ML-r2SCAN + SOC predicts that CaBe(PO4)F in P21/c has a magnitude of the valence-band spin splitting of 0.0 meV. ML-r2SCAN + SOC gives PdSe₃₂Te₇ in P1 a magnitude of the valence-band spin splitting of 38.8 meV. ML-r2SCAN + SOC predicts that Li4Ca3Si2N6 in C2/m has a magnitude of the valence-band spin splitting of 0.0 meV. ML-r2SCAN + SOC gives MgCdTi2O6 in R3 a magnitude of the valence-band spin splitting of 7.5 meV. ML-r2SCAN + SOC predicts that AcTlIrI3F6 in R-3m has a magnitude of the valence-band spin splitting of 0.0 meV. ML-r2SCAN + SOC gives Ca₂N₃Ta in Cmc2₁ a magnitude of the valence-band spin splitting of 10.2 meV. ML-r2SCAN + SOC predicts that Ag₆Be₃CaCl₂I₁₈Li₆ in P1 has a magnitude of the valence-band spin splitting of 4.4 meV. ML-r2SCAN + SOC predicts that CaHfLa₂O₆ in R-3 has a magnitude of the valence-band spin splitting of 0.0 meV. ML-r2SCAN + SOC gives I₂S₂Si₂Te in P2₁/c a magnitude of the valence-band spin splitting of 0.0 meV. ML-r2SCAN + SOC gives Ag₂Ba₃Cl₈ in C2/m a magnitude of the valence-band spin splitting of 0.0 meV. ML-r2SCAN + SOC predicts that CaAg6I4Cl4 in P-1 has a magnitude of the valence-band spin splitting of 0.0 meV. ML-r2SCAN + SOC predicts that Ac₂HfMgO₆ in R-3m has a magnitude of the valence-band spin splitting of 0.0 meV. ML-r2SCAN + SOC predicts that H₃O₉P₃Sc₂ in P6₃/m has a magnitude of the valence-band spin splitting of 0.0 meV. ML-r2SCAN + SOC gives (C10H10Pb2)(C4O4) in P-1 a magnitude of the valence-band spin splitting of 0.0 meV. ML-r2SCAN + SOC gives RbKGeSe2O in C2/m a magnitude of the valence-band spin splitting of 0.0 meV. ML-r2SCAN + SOC gives C₁₃H₁₉IO₃ in P2₁ a magnitude of the valence-band spin splitting of 8.1 meV.